Calculated results with some random noise added

Task: estimate the approximate r²SCAN result for gallium interstitial migration in Si3N4 [P6_3/m] (β-phase, 1+ charge state).
Answer: migration barrier (along [0 0 1]) 0.11 eV

Q: What does approximate HSE give for C on B's site next to C on B's site in h-BN [P63/mmc]?
A: The transition level above valence band (+2/+1) is 1.58 eV.

Q: What does approximate r²SCAN give for zirconium interstitial migration in SiC [F-43m] (3C, 2+ charge state) (remark: If the spin changes on the way, to 2 unpaired electrons, the barrier in r2SCAN could be as low as 1.84 eV)?
A: The migration barrier (in all three dimensions) is 2.06 eV.

Task: estimate the approximate HSE result for the complex formed by a beryllium-on-gallium substitution and a vacant gallium site in zincblende GaAs [F-43m] (remark: Be_Ga–v_Ga can rearrange into a lower defect; v_Ga can rearrange into a lower defect).
Answer: binding energy (positive if they attract) (Be_Ga(-1) + v_Ga(0) → Be_Ga–v_Ga(-1)) -0.06 eV

Q: What does approximate HSE give for the complex formed by a nitrogen-on-oxygen substitution and an yttrium-on-zirconium substitution in HfZrO4 [Pc] (ordered alloy)?
A: The transition level above valence band (0/-2) is 1.78 eV.

Task: estimate the approximate HSE result for the complex formed by a magnesium-on-aluminum substitution and a titanium-on-aluminum substitution in alpha-Al2O3.
Answer: binding energy (positive if they attract) (between neutral defects) 4.06 eV

Q: What does approximate HSE give for carbon interstitial migration in AlN [P6_3mc] (wurtzite, 2- charge state) (remark: In r2SCAN a form with the displaced host atom further from the guest, or the host further rearranged, lies up to 0.1 eV below the lowest compact form)?
A: The migration barrier (in all three dimensions) is 1.73 eV.

Task: estimate the approximate HSE result for the complex formed by a hafnium-on-indium substitution and a tin-on-indium substitution in bixbyite In2O3.
Answer: binding energy (positive if they attract) (Fermi level at the conduction band's bottom) 0.06 eV

Q: What does approximate HSE give for the complex formed by a calcium-on-zirconium substitution and a lanthanum-on-zirconium substitution in m-ZrO2 (remark: the host may rearrange around Ca_Zr–La_Zr(+2); the host may rearrange around Ca_Zr(0); the host may rearrange around La_Zr(+2))?
A: The binding energy (positive if they attract) (Ca_Zr(0) + La_Zr(+2) → Ca_Zr–La_Zr(+2)) is 0.88 eV.

Q: What does approximate HSE give for the complex formed by an aluminum-on-hafnium substitution and a vacant oxygen site in polar orthorhombic HfO2 [Pca2_1]?
A: The transition level above valence band (0/-1) is 4.4 eV.

Task: estimate the approximate HSE result for the complex formed by a silicon-on-gallium substitution and a vacant gallium site in wurtzite GaN.
Answer: transition level below conduction band (+1/0) 2.2 eV

Task: estimate the approximate HSE result for Cu migration by the vacancy mechanism in ZnS [F-43m] (zinc-blende, on Zn's site, paired with a vacancy of Zn, charge -2, unpaired electrons: 1).
Answer: migration barrier (in all three dimensions) 1.6 eV

Task: estimate the approximate HSE result for zirconium interstitial migration in GaP [F-43m] (zinc-blende, 1+ charge state, unpaired electrons: 3) (remark: If the spin changes on the way, to 1 unpaired electrons, the barrier in r2SCAN could be as low as 1.49 eV; If the spin changes on the way, to 1 unpaired electrons, the barrier in HSE06 could be as low as 1.59 eV).
Answer: migration barrier (in all three dimensions) 2.18 eV

Task: estimate the approximate r²SCAN result for fluorine interstitial migration in SnO2 [P4_2/mnm] (rutile, 1+ charge state).
Answer: migration barrier (along [1 1 0]) 1.94 eV

Task: estimate the approximate HSE result for the complex formed by a tin-on-silicon substitution and a native oxygen interstitial in quartz (SiO2) [P3_221] (remark: the host may rearrange around Sn_Si–O_i(-1)).
Answer: binding energy (positive if they attract) (Sn_Si(0) + O_i(-1) → Sn_Si–O_i(-1)) 1.28 eV

Q: What does approximate HSE give for the complex formed by an aluminum-on-titanium substitution and a fluorine-on-oxygen substitution in anatase TiO2?
A: The binding energy (positive if they attract) (Al_Ti(-1) + F_O(+1) → Al_Ti–F_O(0)) is 0.7 eV.

Task: estimate the approximate r²SCAN result for Pt migration by the interstitial mechanism in C [Fd-3m] (diamond-cubic, charge 0).
Answer: migration barrier (in all three dimensions) 4.56 eV

Task: estimate the approximate r²SCAN result for phosphorus interstitial migration in GeO2 [P4_2/mnm] (rutile, 5+ charge state) (remark: r2SCAN's barrier changed by +0.40 eV from the smaller supercell to the larger, so it may not be converged in the cell's size).
Answer: migration barrier (along [0 0 1]) 1.98 eV

Task: estimate the approximate HSE result for Mg on Al's site next to Mg on Al's site in rhombohedral LaAlO3 [R-3c] (remark: the host may rearrange around Mg_Al–Mg_Al(0)).
Answer: transition level above valence band (0/-2) 0.54 eV

Task: estimate the approximate HSE result for the complex formed by a native fluorine interstitial and the hydrogen interstitial in cubic CaF2.
Answer: transition level above valence band (+1/0) 0.67 eV

Q: What does approximate HSE give for the complex formed by a silicon-on-gallium substitution and a titanium-on-gallium substitution in monoclinic Ga2O3?
A: The binding energy (positive if they attract) (between neutral defects) is -0.21 eV.

Q: What does approximate HSE give for the complex formed by boron at a substitutional site and the hydrogen interstitial in c-Si?
A: The binding energy (positive if they attract) (between neutral defects) is 2.01 eV.

Q: What does approximate HSE give for the complex formed by a fluorine-on-oxygen substitution and a vacant oxygen site in hexagonal La2O3 [P-3m1]?
A: The binding energy (positive if they attract) (Fermi level at the host's own trapped hole's level) is -0.03 eV.

Task: estimate the approximate r²SCAN result for diffusion of the Ni_Cd-Va_Cd complex in CdTe [F-43m] (zinc-blende, 2- charge state, unpaired electrons: 2).
Answer: migration barrier (in all three dimensions) 1.64 eV